Estimated by a model fitted to DFT

formula & method & remark & interfacial work of separation [J/m^2] \\
\hline
Al(110) grown on hexagonal La(0001) & ML-estimated r2SCAN+rVV10 & - & 2.2 \\
HfB2(11-20) grown on SrSiO3(11-1) & ML-estimated r2SCAN+rVV10 & this method failed a lab check: work of separation & 1.2 \\
TiGe2(010) grown on CaBr2(110) & ML-estimated r2SCAN+rVV10 & this method failed a lab check: work of separation & 0.4 \\
MoSi2(101) grown on TaAs(101) & ML-estimated r2SCAN+rVV10 & - & 2.7 \\
AlAs(111)A grown on LiRhO2(0001) & ML-estimated r2SCAN+rVV10 & - & 0.5 \\
Nb(110) grown on CaGe2O5(010) & ML-estimated r2SCAN+rVV10 & this method failed a lab check: work of separation & 2.5 \\
PbTi3O7(001) grown on AgCl(100) & ML-estimated r2SCAN+rVV10 & - & 0.6 \\
P3121 BaZnO2(10-10) on Fdd2 PdF4(110) & ML-estimated r2SCAN+rVV10 & - & 2.9 \\
Zn(0001) on N-ended Ta2N(−12−11) (ε-Fe2N structure) & ML-estimated r2SCAN+rVV10 & this method has passed no lab check, and failed one on pairs that react & 2.1 \\
K2SiF6(111) grown on AlAs(110) & ML-estimated r2SCAN+rVV10 & - & 0.2 \\
SrCl2(110) grown on SrMg2N2(10-11) & ML-estimated r2SCAN+rVV10 & - & 0.4 \\
AuSn(10-10) grown on VN(100) & ML-estimated r2SCAN+rVV10 & - & 1 \\
PtCoO2(0001) grown on V3Sb(110) & ML-estimated r2SCAN+rVV10 & - & 7.1 \\
tetragonal GeO2(100) grown on B6P(10-11) & ML-estimated r2SCAN+rVV10 & - & 3.2 \\
Rh(001)/ZrC(001) (rock salt type) & ML-estimated r2SCAN+rVV10 & this method has passed no lab check, and failed one on pairs that react & 3.7 \\
BaNbO3(111) grown on TbPO4(110) & ML-estimated r2SCAN+rVV10 & this method failed a lab check: work of separation & 1.8 \\